Q: What does ML-r2SCAN+rVV10 give for K3CdCl5 in Pmn2_1?
A: The predicted band gap is 4.25 eV.

Q: What does ML-r2SCAN give for CsTa3Nb3Se6 in Im-3m?
A: The formation energy is -0.85 eV per atom.

Q: What does ML-r2SCAN give for Ni8Sn4Te11 in C2/c?
A: The shear modulus is 34.5 GPa.

Task: estimate the ML-r2SCAN result for ordered Ge0.2Si0.8 in I4_1/a (300 K).
Answer: isotopically pure lattice thermal conductivity 59 W/(m K)

Q: What does ML-r2SCAN+rVV10 give for Mo(110) on YVO4(110) (zircon structure) (remark: this method failed a lab check)?
A: The work of separation is 1.66 J/m².

Q: What does an ML model of the study of adsorption in HSE06 (starting from r2SCAN's structures) give for the (0001) surface plane of Ti5Sb3 in P6_3/mcm?
A: The adsorption energy of Cl by HSE06 is -2.76 eV.

Q: What does ML-r2SCAN give for Ca2Ti7O16 in R-3?
A: The electronic permittivity is 6.25.

Q: What does ML-r2SCAN give for SrZn24V15O64 in Cm?
A: The formation energy is -2.14 eV per atom.

Task: estimate the ML-r2SCAN result for the (10-10) surface of CaLaCo4Si2 in P-6m2.
Answer: surface energy 1.57 J/m²

Q: What does ML-r2SCAN with hybrid band edges give for a-Ti0.6Pr0.4O1.8 in contact with InSb (remark: a learned potential made the glass; this method failed a lab check; 4f levels left out)?
A: The electron barrier is 2.42 eV.

Task: estimate the ML-r2SCAN result for a-SiO2/a-HfO2 (oxide layer: 75% Nd + 25% Ag) (remark: a learned potential made the glass; this method failed a lab check; the HfO2 is largely crystalline).
Answer: threshold shift -0.780 V

Q: What does ML-HSE06 give for CeBi3S6 in P2_1/m?
A: The predicted band gap is 1.92 eV.